formula  space group  functional  predicted band gap Eg [eV]
C8H17N3O4  P21  ML-HSE06  6.43
CaGa2S4  Cccm  ML-HSE06  3.76
GaAsO4·H2O  C2/c  ML-HSE06  5.17
Ga2AlAsP3H3  Cmc21  ML-HSEsol  2.41
BeAl4O7  C2/c  ML-HSE06  6.37
K2(NO3)(N3)  Pca21  ML-HSE06  3.67
rubidium niobium molybdenum selenide (RbNbMo2Se6)  P-62m  ML-HSE06  1.55
Sr4Ca2Mg3W3O18  I4/m  ML-HSE06  4.60
K5OClBr2  Immm  ML-HSE06  2.30
Ca9Si3O2  P-3m1  ML-HSE06  0.59
PaHBr6  P-1  ML-HSE06  3.27
magnesium chromium oxide (Mg2Cr2O7)  P-1  ML-HSE06  1.98
SrPb3Mn2O8  P-1  ML-HSE06  2.16
lanthanum selenide (La6Se5)  C2/m  ML-HSE06  0.00
potassium zinc gallium phosphide (K4ZnGa12P10)  I-43m  ML-HSE06  1.46
Ag15Mg(AsO4)(SO4)3Te4  R3  ML-G0W0 with spin-orbit coupling  1.57
strontium vanadium oxide (Sr2V12O21)  P3m1  ML-HSE06 with spin-orbit coupling  1.45
Mn5In3O12  P1  ML-HSE06  2.01
Mg5Sb2Te4  I41/amd  ML-HSE06  1.11
NaBa3BiO6  R-3c  ML-HSE06  3.48
Y2Mg5  Amm2  ML-HSE06  0.00
AcSeH  P63/mmc  ML-HSE06  3.10
SrSbAuTe3  Pmmm  ML-HSE06  0.00
magnesium zirconium titanium sulfide (Mg4Zr3Ti9S28)  C2/m  ML-DD-RSH-CAM with spin-orbit coupling  1.39
zinc vanadium molybdenum oxide (Zn15V16MoO48)  R3  ML-HSE06  1.78
gadolinium scandium aluminum oxide (Gd11ScAl20O48)  F222  ML-HSE06  6.09
Pt2Te3S  P63mc  ML-HSE06  0.00
hafnium protactinium niobium telluride (HfPa2Nb6Te18)  P4/m  ML-HSE06  0.00
CaThSi4Se5  R-3m  ML-HSE06  0.52
Ba2GeV2N6  C2221  ML-HSE06  2.35
YGe2PaO8  P-1  ML-HSE06  4.82
Fe7Si2O12  C2/c  ML-HSE06  1.36